Surrogate-model predictions

estimated r²SCAN+rVV10 gives P6₃/mmc zirconium (101̄1) deposited on R3̄m Ca₂AsI (0001) (remark: this method failed a lab check: work of separation) a work of separation of 0.75 J/m². estimated r²SCAN+rVV10 predicts that R3̄ zinc hexafluorostannate (011̄2) deposited on Pnnm iron diselenide (010) has a work of separation of 0.56 J/m². estimated r²SCAN+rVV10 predicts that P63/mmc Ti(10-10) on Pm-3m PdCu3(100) has a work of separation of 4.17 J/m². estimated r²SCAN+rVV10 gives I4/mcm strontium disulfide (112) deposited on P4̄m2 AlInAs₂ (100) [zincblende (110)] a work of separation of 1.16 J/m². estimated r²SCAN+rVV10 predicts that Fm-3m Ca(111) on Pnnm InS(010) (remark: this method failed a lab check: work of separation) has a work of separation of 2.45 J/m². estimated r²SCAN+rVV10 gives I4/mmm molybdenum disilicide (101) deposited on P3₁21 barium zincate (101̄0) (remark: this method failed a lab check: work of separation) a work of separation of 2.3 J/m². estimated r²SCAN+rVV10 predicts that P4/mmm TiAlN2(001) [rock salt (100)] on C2/m CuNbO3(110) (remark: this method failed a lab check: work of separation) has a work of separation of 1.83 J/m². estimated r²SCAN+rVV10 predicts that Fm3̄m cobalt disilicide (110) deposited on Fm3̄m copper (100) has a work of separation of 3.29 J/m².